Properties predicted by machine learning.

## La4C3 (I-43d, No. 220)
ML-G0W0 with spin-orbit coupling results
predicted band gap: 0.69 eV

## Ag2KF5 (C2/c)
ML-HSE06 results
predicted band gap: 1.85 eV

## ordered OsSiTe0.5Se0.5 (P2_1, No. 4)
ML-HSE06 results
predicted band gap: 1.26 eV

## Y3MoN4 (P1, No. 1)
ML-HSE06 results
predicted band gap: 0.45 eV

## LiNbMoCo6 (P6_3/mmc, No. 194)
ML-HSE06 results
predicted band gap: 0.00 eV

## RbKTeSe4 (Cm)
ML-HSE06 results
predicted band gap: 1.45 eV

## Cs2PdBr3F (Amm2, No. 38)
ML-DD-r²SCANH with spin-orbit coupling results
predicted band gap: 4.48 eV

## LaFeGe2S7 (P2_1/c, No. 14)
ML-HSE06 results
predicted band gap: 2.14 eV

## Cs2AgW(OH)O4 (Pmm2, No. 25)
ML-HSE06 results
predicted band gap: 3.62 eV

## K2HfI5Br (I4mm, No. 107)
ML-HSE06 results
predicted band gap: 2.75 eV

## Cd3O4 (Fd-3m, No. 227)
ML-HSE06 results
predicted band gap: 0.27 eV

## Na4YIn3Ag8Cl24 (R3, No. 146)
ML-HSE06 results
predicted band gap: 3.29 eV

## Li2GdSiSe4 (Pm)
ML-HSE06 results
predicted band gap: 1.79 eV

## Cs2ScTe3 (P312, No. 149)
ML-HSE06 results
predicted band gap: 0.29 eV

## Ce3BiS7 (Cmcm)
ML-HSE06 results
predicted band gap: 0.14 eV

## CuCdNb3Sb4 (P-43m)
ML-HSE06 results
predicted band gap: 0.00 eV